Estimated by a model fitted to DFT

SnO2, Br atom at an interstitial site, q = -1, rutile
functional: ML-estimated HSE06
energy barrier for diffusion (excluding formation): 0.42 eV

2H-MoS2 (P63/mmc), O_S-Sn_Mo complex
functional: estimated HSE06
remark: shallow levels aren't counted
ε(-1/-2) − E_V: 0.66 eV

zircon, ZrSiO4, first-neighbour pair formed by one Cu atom in place of a host Zr atom and substitutional Re on the Si site
functional: ML-predicted HSE06
binding energy (attraction positive) for Cu_Zr(-2) + Re_Si(+1) → Cu_Zr–Re_Si(-1): 2.02 eV

zinc-blende GaSb, Mo in interstitial configuration carrying total charge +2
functional: surrogate r2SCAN
hopping barrier for long-range diffusion: 1.13 eV